{"compound": "orthorhombic Pt3NiO6", "space_group": "#65", "method": "ML-HSE06", "ε(0)": 12}
{"compound": "cubic ordered Cd0.75Zn0.25Te", "space_group": "#215", "system": "indium atom occupying a cadmium lattice site (InCd)", "method": "ML-HSE06", "remark": "further charges may be stable", "ε(+/0) − E_v [eV]": 1.7}
{"compound": "monoclinic CoS2O8", "space_group": "#12", "method": "ML-r²SCAN+U+rVV10", "hole effective mass [m₀]": 8}
{"compound": "triclinic Sc4SrAg6O10", "space_group": "#2", "method": "ML-r2SCAN", "remark": "without LO-TO splitting", "highest phonon wavenumber at q = 0 (without LO–TO splitting) [cm⁻¹]": 639}
{"compound": "cubic Mo3Si(110) contact on tetragonal KN3(112)", "method": "ML-r²SCAN+rVV10 with HSE06 band edges", "remark": "this method failed a lab check", "Schottky barrier Φ_n [eV]": 1.9}
{"compound": "Pm-3n Nb3Au(100) on R3c LiTaO3(11-20)", "method": "ML-r²SCAN+rVV10 with HSE06 band edges", "remark": "this method failed a lab check", "Schottky barrier Φ_n [eV]": 0.8}
{"compound": "rhombohedral LiSn2As3S12", "space_group": "#167", "method": "ML-r2SCAN", "B_0 [GPa]": 26}
{"compound": "amorphous Fe48Si29La23 oxynitride with 15% N", "method": "ML-r²SCAN+rVV10", "remark": "a learned potential made the glass", "mass density (ρ) [g cm⁻³]": 4.8}